Crystal	Functional	Remark	Φ_Bn [eV]
tetragonal Y2BiO2(001) on orthorhombic LiB3O5(100)	ML-r²SCAN+rVV10 with HSE06 band edges	this method failed a lab check	2.77